1. Rb3Ag4F12 (Im-3m): ML-DFT-HSE06 estimated band gap 0.00 eV
2. Ca(CH3)(H5BC)2 (Ima2): ML-DFT-HSE06 estimated band gap 6.62 eV
3. LiHgCl3 (Cmc2_1): ML-DFT-HSE06 estimated band gap 3.59 eV
4. Rb5LiP2 (P6_3/mmc): ML-DFT-HSE06 estimated band gap 0.70 eV
5. C10H5Cl4NSe2 (P2_1): ML-DFT-HSE06 estimated band gap 3.13 eV
6. Sc4Bi2SbTe (P2/m): ML-DFT-HSE06 estimated band gap 0.00 eV
7. Mg16Ti7MoO32 (C2/m): ML-DFT-HSE06 estimated band gap 1.84 eV
8. Er15Co4Si6Te12 (I4/mmm): ML-DFT-HSE06 (remark: 4f levels left out) estimated band gap 0.00 eV
9. YScMo2S2N2 (Pnma): ML-DFT-HSE06 estimated band gap 0.70 eV
10. Ni3Te4O2 (Pn-3m): ML-DFT-HSE06 estimated band gap 0.00 eV
11. Sr5BiMo4O8Cl21 (P1): ML-DFT-HSE06 estimated band gap 3.24 eV
12. ZrMnSCl3 (P2221): ML-DFT-HSE06 estimated band gap 1.98 eV
13. Ag2Mg2MoO6 (C2/m): ML-DFT-HSE06 estimated band gap 2.35 eV
14. NbGa3Ge2Ir2Ru4 (Fm-3m): ML-DFT-HSE06 estimated band gap 0.00 eV
15. InGa3Ag4Te6Se2 (P1): ML-HSE06+D3 estimated band gap 1.28 eV
16. C10H18Be2N4S10 (P-1): ML-DFT-HSE06 estimated band gap 2.74 eV